| formula | space group | method | remark | result |
|---|---|---|---|---|
| InMnAuO$_6$ | P$\bar{3}$1c, no. 163 | ML-r2SCAN+U shifted to the HSE06 gap | - | Abbe number 7.7 |
| BaIr2ZnAs | Cmcm | ML-r²SCAN | - | theoretical density 10.8 g/cc |
| V$_2$Ge$_3$Br$_6$O$_5$F$_6$ | P$\bar{1}$, no. 2 | ML-r2SCAN+rVV10 | - | C13 9 GPa |
| Al3Sc(111) on HfO2(110) (polar orthorhombic hafnia structure) | - | ML-r2SCAN+rVV10 | this method failed a lab check | work of adhesion (capped at twice the metal surface energy) 1.58 J/m^2 |